Values estimated by a neural network for materials that may not exist

In2O5Te in Aem2 / ML-r2SCAN+rVV10 / εs 14.3
IrAs3 in Im-3 / ML-r²SCAN / εs 20.8
Cl2HK in Immm / ML-r2SCANh / εs 6.25
barium yttrium iron oxide (Ba2YFeO5) in Cmc2_1 / ML-r2SCAN and HSE06 / εs 16.8
Hf4Mn2O18Ra3Sr3 in Cm / ML-r2SCAN+U and HSE06 / εs 35.9
Al9C2CrO18 in P1 / ML-r2SCAN+U and HSE06 / εs 7.4
barium magnesium tungsten oxide (Ba3MgW2O9) in C2 / ML-PBEsol+U / εs 23.4
MgSe in F-43m / ML-r²SCAN / εs 6.6
BaGe2P2 in P4_2mc / ML-r²SCAN / εs 18.0
Pb2B2O5 in P-1 / ML-r²SCAN / εs 14.1
rubidium tantalum sulfide (RbTaS5) in P2_1/c / ML-r2SCAN and r2SCAN+rVV10 / εs 9.0
K3ZrTi3Co3O14 in P-1 / ML-r2SCAN+U / εs 12.3
Fe2K8Se3Te3 in Pnma / ML-r2SCANh / εs 7.9
Gd2O2Te in I4/mmm / ML-r²SCAN / εs 24.5
CdO8P2Th in Imm2 / ML-r²SCAN / εs 13.2
GdLuO3 in R-3 / ML-r2SCAN and PBEsol+U / εs 17.0
BaSb3H2IrS8 in P21/m / ML-r2SCAN and r2SCAN+rVV10 / εs 26.8
strontium scandium oxide (Sr2Sc2O5) in P2 / ML-r²SCAN / εs 17.7
As2CrLa2O12Ti3 in P2_1 / ML-r2SCAN+U and HSE06 / εs 17.4
MnO6SrTe in P-31c / ML-r2SCAN+U and HSE06 / εs 10.3
Ca4O11Sb2Ti in Cm / ML-r2SCAN and HSE06 / εs 22.8
Al2As4MgSi in Pc / ML-r2SCANh / εs 10.2
AlBHfO5 in C2/c / ML-r²SCAN / εs 14.4
zinc-blende PSc / ML-HSE06+D3 / εs 10.5
CuEuO6Te in P-31c / ML-r²SCAN / εs 14.7
CaZrSi2O7 in P21/c / ML-r²SCAN / εs 10.7
C2Ce21Nd7O41 in P1 / ML-r²SCAN / εs 21.1
indium iron nitride (InFe3N4) in Cm / ML-r2SCANh / εs 15.1
copper bismuth fluoride (CuBiF5) in P4/nmm / ML-r2SCAN and HSE06 / εs 14.9
CaSiO3 in R-3 / ML-r²SCAN / εs 11.2
Hf4O24P6Sr in R-3 / ML-r²SCAN / εs 10.5
Na4S8Sb3Y in R-3m / ML-r²SCAN / εs 83